Rough figures, taken from calculations and perturbed at random

Crystal  Space group  System  Theory  Remark  Transition level above valence band (-4/-5) [eV]
HfO2  Pca21  Ti on Hf's site next to a vacancy of Hf  approximate HSE  Ti_Hf–v_Hf(-4) may not be converged; Ti_Hf–v_Hf(-5) may not be converged; Ti_Hf–v_Hf can rearrange into a lower defect  4.62